Estimates for ideal, clean interfaces

{"compound": "Ag(111) coating on TiC(001) (rock salt structure)", "method": "ML-predicted r2SCAN+rVV10", "remark": "this method has passed no lab check, and failed one on pairs that react", "work of separation [J/m²]": 1.64}